# Neural-network predictions for materials that may not exist (not calculations)

| compound | symmetry | functional | largest longitudinal d [pC/N] |
|---|---|---|---|
| In8CoSe4S7 | I-4 | ML-r²SCAN and PBEsol+U | 5.8 |